a ferroelectric orthorhombic ZrO₂(100)/β-Lu₂Si₂O₇(110) junction was studied in ML-r2SCAN+rVV10 (remark: this method failed a lab check), where its interface separation energy equals 1.92 J/m2.

a 4H-CdBr₂(0001) [4H polytype]/hexagonal MgTe(112̄0) junction was studied in ML-r2SCAN+rVV10 (remark: this method failed a lab check), where its interface separation energy equals 0.15 J/m2.

Within ML-r2SCAN+rVV10, a trigonal Sb₂Te(0001)/monoclinic Ga₂O₃(100) junction (remark: this method failed a lab check) is found to have an interface separation energy of 0.35 J/m2.

a tetragonal WSi₂(001)/cubic BaS(100) junction was studied in ML-r2SCAN+rVV10 (remark: this method failed a lab check), where its interface separation energy equals 0.84 J/m2.

Within ML-r2SCAN+rVV10, a hexagonal Mg(0001)/hexagonal MnAs(101̄1) junction (remark: this method failed a lab check) is found to have an interface separation energy of 1.50 J/m2.

P-3m1 Ta2C(10-10) on Fm-3m LaS(100) was studied in ML-r2SCAN+rVV10 (remark: this method failed a lab check), where its interface separation energy equals 2.45 J/m2.

a hcp Tl(101̄0)/cubic BaSnO₃(100) junction was studied in ML-r2SCAN+rVV10 (remark: this method failed a lab check), where its interface separation energy equals 1.06 J/m2.

Within ML-r2SCAN+rVV10, Fm-3m Al(110) on Pca21 ZrO2(110), fit 3 (remark: this method failed a lab check) is found to have an interface separation energy of 1.59 J/m2.

Within ML-r2SCAN+rVV10, a tetragonal Cs₂HgO₂(001)/orthorhombic Ca₂SnO₄(101) junction (remark: this method failed a lab check) is found to have an interface separation energy of 0.62 J/m2.

Pm-3m AuZn(100) on Cmcm NbB(010) was studied in ML-r2SCAN+rVV10 (remark: this method failed a lab check), where its interface separation energy equals 4.00 J/m2.

Within ML-r2SCAN+rVV10, an orthorhombic Ru₂Si(100)/perovskite YScO₃(001) junction (remark: this method failed a lab check) is found to have an interface separation energy of 2.25 J/m2.

Within ML-r2SCAN+rVV10, a marcasite-type CuSe₂(101)/cubic C(100) junction, fit 2 (remark: this method failed a lab check) is found to have an interface separation energy of 2.08 J/m2.

Within ML-r2SCAN+rVV10, a hexagonal TaSi₂(101̄0)/pyrochlore Gd₂Ti₂O₇(110) junction, fit 2 (remark: this method failed a lab check) is found to have an interface separation energy of 1.50 J/m2.

Within ML-r2SCAN+rVV10, a cubic CdS(100)/monoclinic InTaO₄(010) junction (remark: this method failed a lab check) is found to have an interface separation energy of 0.85 J/m2.

Within ML-r2SCAN+rVV10, P-3m1 Ag2BaS2(0001) on P63/mmc Hf3Al3C5(0001) (remark: this method failed a lab check) is found to have an interface separation energy of 1.99 J/m2.

Within ML-r2SCAN+rVV10, an orthorhombic SrHfO₃(001)/antiperovskite Sr₃BiN(110) junction, fit 2 (remark: this method failed a lab check) is found to have an interface separation energy of 0.87 J/m2.

Within ML-r2SCAN+rVV10, a rhombohedral SnSb₂Te₄(0001)/rhombohedral SrCN₂(011̄2) junction (remark: this method failed a lab check) is found to have an interface separation energy of 0.29 J/m2.

a bcc Ta(110)/rhombohedral Sb₂Te₂Se(0001) junction was studied in ML-r2SCAN+rVV10 (remark: this method failed a lab check), where its interface separation energy equals 2.10 J/m2.

a marcasite-type OsSb₂(110)/orthorhombic W₂C(101) junction was studied in ML-r2SCAN+rVV10 (remark: this method failed a lab check), where its interface separation energy equals 3.02 J/m2.

Within ML-r2SCAN+rVV10, a cubic ScAs(100)/hexagonal AuSn(0001) junction (remark: this method failed a lab check) is found to have an interface separation energy of 1.33 J/m2.

an orthorhombic GaO₂H(100)/monoclinic Nb₂O₅(100) junction was studied in ML-r2SCAN+rVV10 (remark: this method failed a lab check), where its interface separation energy equals 0.86 J/m2.

Within ML-r2SCAN+rVV10, a cubic ZrO₂(111)/hexagonal PrBr₃(101̄0) junction (remark: this method failed a lab check) is found to have an interface separation energy of 0.30 J/m2.

Within ML-r2SCAN+rVV10, a cubic Si(111)/cubic Ar(111) junction (remark: this method failed a lab check) is found to have an interface separation energy of 0.14 J/m2.

Within ML-r2SCAN+rVV10, an orthorhombic Bi₂SiO₅(110)/hexagonal CdS(0001)A junction (remark: this method failed a lab check) is found to have an interface separation energy of 0.89 J/m2.

Within ML-r2SCAN+rVV10, a rhombohedral LaCuO₃(011̄2)/NiAs-type RhTe(101̄0) junction (remark: this method failed a lab check) is found to have an interface separation energy of 1.55 J/m2.

Within ML-r2SCAN+rVV10, Fm-3m ScN(100) on Fm-3m TaN(100) (remark: this method failed a lab check) is found to have an interface separation energy of 1.79 J/m2.

Within ML-r2SCAN+rVV10, P63/mmc Mg(0001) on R-3m LaCuO2(01-12) (remark: this method failed a lab check) is found to have an interface separation energy of 0.82 J/m2.

a trigonal CaZn₂P₂(0001)/tetragonal BaTe₃(100) junction was studied in ML-r2SCAN+rVV10 (remark: this method failed a lab check), where its interface separation energy equals 0.41 J/m2.

a cubic ZnS(110)/cubic BaSnO₃(110) junction was studied in ML-r2SCAN+rVV10 (remark: this method failed a lab check), where its interface separation energy equals 1.10 J/m2.

Within ML-r2SCAN+rVV10, a half-Heusler ZrCoBi(100)/loellingite FeAs₂(010) junction (remark: this method failed a lab check) is found to have an interface separation energy of 2.21 J/m2.

a hexagonal Co(101̄1)/defect chalcopyrite ZnIn₂Te₄(100) junction was studied in ML-r2SCAN+rVV10 (remark: this method failed a lab check), where its interface separation energy equals 1.62 J/m2.

Within ML-r2SCAN+rVV10, a hexagonal BN(0001)/double perovskite Ca₃WO₆(010) junction (remark: this method failed a lab check) is found to have an interface separation energy of 0.47 J/m2.